# Output of a DFT surrogate

We ran ML-r²SCAN+rVV10 on cubic Cu₂O (110) with an orthorhombic Te₂SO₇ (010) overlayer (remark: this method failed a lab check) and found that its work of separation is 0.5 J/m².
When cubic Au (110) with a tetragonal RuO₂ (110) overlayer, fit 3 is calculated with ML-r²SCAN+rVV10 (remark: this method failed a lab check), the work of separation is 1.3 J/m².
We ran ML-r²SCAN+rVV10 on monoclinic TaS₃ (101̄) with a trigonal Sm₂O₂S (011̄1) overlayer (remark: this method failed a lab check) and found that its work of separation is 0.4 J/m².
When orthorhombic PbZrO₃ (100) with a cubic Ti₃AlN (100) overlayer, fit 3 is calculated with ML-r²SCAN+rVV10 (remark: this method failed a lab check), the work of separation is 1.4 J/m².
We ran ML-r²SCAN+rVV10 on cubic C (111) with a cubic Pt (111) overlayer (remark: this method failed a lab check) and found that its work of separation is 5.3 J/m².
When cubic K (100) with a tetragonal MgGeAs₂ (101) overlayer is calculated with ML-r²SCAN+rVV10 (remark: this method failed a lab check), the work of separation is 0.9 J/m².
When Fd-3m ScNi2(111) on Fd-3m Si(110), fit 2 is calculated with ML-r²SCAN+rVV10 (remark: this method failed a lab check), the work of separation is 3.8 J/m².
We ran ML-r²SCAN+rVV10 on orthorhombic SrHfO₃ (010) with a rhombohedral RbSmS₂ (101̄1) overlayer (remark: this method failed a lab check) and found that its work of separation is 0.9 J/m².
When Fd-3m La2Zr2O7(110) on I4/mmm MoSi2(001) is calculated with ML-r²SCAN+rVV10 (remark: this method failed a lab check), the work of separation is 1.1 J/m².
When W (100) [Im3̄m] with a hexagonal Tc (101̄0) overlayer, fit 4 is calculated with ML-r²SCAN+rVV10 (remark: this method failed a lab check), the work of separation is 5.9 J/m².
We ran ML-r²SCAN+rVV10 on SiGe₂N₄ (110) [Pn3̄m] with a cubic ErAuSn (110) overlayer (remark: this method failed a lab check) and found that its work of separation is 2.3 J/m².
When cubic HfO₂ (111) with a tetragonal Ba₂SnO₄ (001) overlayer is calculated with ML-r²SCAN+rVV10 (remark: this method failed a lab check), the work of separation is 0.7 J/m².
We ran ML-r²SCAN+rVV10 on Imm2 Cu2GeTe3(010) on Fm-3m CaSe(100) (remark: this method failed a lab check) and found that its work of separation is 0.3 J/m².
We ran ML-r²SCAN+rVV10 on hexagonal MoTe₂ (0001) with a cubic Na₂O (110) overlayer (remark: this method failed a lab check) and found that its work of separation is 0.4 J/m².
We ran ML-r²SCAN+rVV10 on tetragonal CuPN₂ (110) with a cubic ScAl₃ (111) overlayer (remark: this method failed a lab check) and found that its work of separation is 2.5 J/m².
When cubic Si (111) with an orthorhombic Hf₃AlN (021) overlayer, fit 3 is calculated with ML-r²SCAN+rVV10 (remark: this method failed a lab check), the work of separation is 3.3 J/m².